IrNaSi (space group P4/nmm), (001) facet / ML-PBEsol / work function: 2.3 eV